Calculated results with some random noise added

With approximate DFT-HSE06, we obtain for the Ta-N pair (Ta_Hf–N_O) in o-HfO2 in Pca21 (remark: some electrons of N_O–Ta_Hf(-5) may be the host's own; N_O–Ta_Hf(-5) may not be converged; some electrons of N_O–Ta_Hf(-6) may be the host's own; N_O–Ta_Hf(-6) may not be converged) a (-5/-6) charge transition level above the VBM of 5.76 eV.
Calculations on the Ge-Al pair (Ge_Zr–Al_Zr) in monoclinic ZrO2 with approximate DFT-HSE06 yield a (-1/-3) charge transition level above the VBM of 3.65 eV.
Calculations on the Sn-Mg pair (Sn_Zn–Mg_Zn) in B4 ZnO with approximate DFT-HSE06 (remark: at or just beyond a band edge in HSE06) yield a (+1/0) charge transition level above the VBM of 2.13 eV.
Calculations on the Si-S pair (Si_B–S_N) in zinc-blende BN with approximate DFT-HSE06 yield a (+1/0) charge transition level above the VBM of 4.58 eV.
With approximate DFT-HSE06, we obtain for Au on Si's site next to interstitial Mn in diamond cubic Si in Fd-3m a (+1/0) charge transition level above the VBM of 0.62 eV.
Calculations on the Cu-Al pair (Cu_i–Al_Si) in alpha-quartz SiO2 with approximate DFT-HSE06 yield a (+1/0) charge transition level above the VBM of 2.3 eV.
With approximate DFT-HSE06, we obtain for the O-Hf pair (O_i–Hf_Al) in α-Al2O3 in R-3c a (+2/+1) charge transition level above the VBM of 0.48 eV.
Calculations on the C-B pair (C_N–B_Al) in wurtzite AlN in P63mc with approximate DFT-HSE06 yield a (+2/0) charge transition level above the VBM of 1.27 eV.